Values estimated by a neural network for possibly hypothetical materials:

When ordered TiTe0.5Se1.5 in Pm is calculated with ML-r²SCAN+rVV10, the plasma frequency is 1.60 eV. When intermetallic CrNi3Pt4 in I4/mmm is calculated with ML-r²SCAN, from the Fermi surface, the mean plasma frequency is 4.49 eV. When intermetallic Ti2NbAl6V3 in I4/mmm is calculated with ML-r²SCAN, the plasma frequency is 2.72 eV. We ran ML-r²SCAN on intermetallic LiPtPb in P-62m and found that its plasma frequency is 4.37 eV. When Y2Ti4Al6Pt6Au in R-3m is calculated with ML-r²SCAN, the plasma frequency is 2.33 eV. We ran ML-r²SCAN on intermetallic Y4HfZn11Pd2 in I-42m and found that its plasma frequency is 2.86 eV. We ran ML-r²SCAN+rVV10 on IrZn2Sb in C222 and found that its plasma frequency is 2.96 eV. We ran ML-r²SCAN on intermetallic Sc2NiRu3 in P63/mmc and found that its plasma frequency is 3.71 eV. When Al6SiSb2Pt27 in R3 is calculated with ML-r²SCAN, the plasma frequency is 2.12 eV. When intermetallic TiPd4Au2 in C2/m is calculated with ML-r²SCAN, the plasma frequency is 3.57 eV. We ran ML-r²SCAN on intermetallic Ni3PdRu4Pt2 in I4/mmm and found that its plasma frequency is 4.89 eV. We ran ML-r²SCAN on LaCrAsO in P4/nmm and found that its plasma frequency is 2.33 eV. We ran ML-r²SCAN on intermetallic VMoCuIr in Pmmm and found that its plasma frequency is 5.47 eV. When lanthanum nickel arsenide (La2NiAs4) in P-4m2 is calculated with ML-r²SCAN+rVV10, the plasma frequency is 4.27 eV. We ran ML-r²SCAN on CoNi9B2 in P4/mmm and found that its plasma frequency is 3.43 eV. We ran ML-r²SCAN on MgSbF in Pmn21 and found that its plasma frequency is 4.70 eV. We ran ML-r²SCAN on hafnium platinum silicide (Hf4PtSi5) in Pmmn and found that its plasma frequency is 3.06 eV. When intermetallic Cd2Cr3Cu14 in R-3m is calculated with ML-r²SCAN, the plasma frequency is 3.29 eV. When intermetallic VTc2Ni in I4/mmm is calculated with ML-r²SCAN, the plasma frequency is 5.81 eV. When intermetallic Ni4AuZn3 in Pmma is calculated with ML-r²SCAN, the plasma frequency is 4.59 eV. We ran ML-r²SCAN on intermetallic Ba5AgIn2 in I4/mcm and found that its plasma frequency is 1.56 eV. We ran ML-r²SCAN on intermetallic ZrMgPdGa in F-43m and found that its plasma frequency is 5.13 eV. When MgPd14Pt in P4/mmm is calculated with ML-r²SCAN, from the Fermi surface, the mean plasma frequency is 4.97 eV. When Zr4In2CN in P-3m1 is calculated with ML-r²SCAN, the plasma frequency is 3.40 eV.